Li2Al2SeTe3 (C2), Al vacancy (VAl) / ML-r²SCAN with HSE06 band edges (remark: further charges may be stable) / (0/-1) level relative to the valence band maximum: 1.13 eV
BaCuScTe2Se (Cmcm), K dopant on a Ba site (KBa) / ML-r²SCAN+rVV10 with HSE06 band edges (remark: further charges may be stable) / (0/-1) level relative to the valence band maximum: 0.00 eV
CuScHf3Ge4Se12 (P2_1), Se-on-Sc antisite (SeSc) / ML-DD-RSH-CAM (remark: further charges may be stable) / (0/-1) level relative to the valence band maximum: 0.60 eV
BiY2GaS6 (P2_1/m), vanadium dopant on a Ga site / ML-r²SCAN+rVV10 with HSE06 band edges (remark: further charges may be stable) / (0/-1) level relative to the valence band maximum: 2.22 eV
PtN2S2 (C2/m), C dopant on a N site (CN) / ML-HSE06 (remark: further charges may be stable) / (0/-1) level relative to the valence band maximum: 2.05 eV
YZnAsO (P4/nmm), Li dopant on a Zn site (LiZn) / ML-HSE06 (remark: further charges may be stable) / (0/-1) level relative to the valence band maximum: 0.00 eV
La3AlO6 (Cmc2_1), Mg dopant on an Al site (MgAl) / ML-r²SCAN with HSE06 band edges (remark: further charges may be stable) / (0/-1) level relative to the valence band maximum: 1.03 eV
Ba2SrCrN4 (Pnma), Al dopant on a Ba site (AlBa) / ML-r²SCAN with HSE06 band edges (remark: further charges may be stable) / (0/-1) level relative to the valence band maximum: 2.34 eV
BaCu2O2 (I4_1/amd), N dopant on an O site (NO) / ML-r²SCAN with HSE06 band edges (remark: further charges may be stable) / (0/-1) level relative to the valence band maximum: 1.36 eV
delta-strontium metasilicate, Li dopant on a Sr site (LiSr) / ML-HSE06 (remark: further charges may be stable) / (0/-1) level relative to the valence band maximum: 0.84 eV
HgAs2S6 (C2/c), N dopant on a S site (NS) / ML-HSE06 (remark: further charges may be stable) / (0/-1) level relative to the valence band maximum: 0.63 eV
Ga4GeO8 (C2/m), Al dopant on a Ge site (AlGe) / ML-r²SCAN with HSE06 band edges (remark: further charges may be stable) / (0/-1) level relative to the valence band maximum: 1.43 eV
Cs4HfTe4 (I-42m), Cs vacancy (VCs) / ML-HSE06 (remark: further charges may be stable) / (0/-1) level relative to the valence band maximum: 0.60 eV
barium fluorochloride (P4/nmm), Cl vacancy (VCl) / ML-HSE06 (remark: further charges may be stable) / (0/-1) level relative to the valence band maximum: 6.54 eV
Ta4In3SbO16 (Cm), interstitial Ta / ML-r²SCAN with HSE06 band edges (remark: further charges may be stable) / (0/-1) level relative to the valence band maximum: 3.16 eV
LiY(CO3)2 (I-42d), native O interstitial (O(i)) / ML-r²SCAN with HSE06 band edges (remark: further charges may be stable) / (0/-1) level relative to the valence band maximum: 2.76 eV